crystal, space group, system, theory, remark, result
Rh(001)/rock salt-structured TaN(110) stack, -, -, ML-r2SCAN+rVV10, this method failed a lab check, ideal work of separation 5.00 J m⁻²
CoNiAs, Amm2, -, ML-r2SCAN, -, shear modulus μ 57 GPa
C15H16ClNO2S, P-1, -, ML-HSE06, -, predicted electronic band gap 4.27 eV
Sr7GeH8O12, I-42m, -, ML-r2SCAN, -, electron band mass 0.49 m₀
Lu3Si5/InGaP2(001) stack, -, -, ML-r2SCAN with HSE06 band edges, this method failed a lab check, electron barrier height 0.56 eV
melt-quenched amorphous Te0.5Sb0.31Ga0.12Si0.07, -, -, an ML model of a learned potential, -, density (d) 5.49 g/cm³
Pd5Ag3In2Zn5La3, C2/m, -, ML-r2SCAN, -, shear modulus μ 21.8 GPa
Hg3MgAs16, P1, Si_{Hg}, ML-r2SCAN with HSE06 band edges, further charges may be stable, (+/0) charge transition level above the VBM 0.66 eV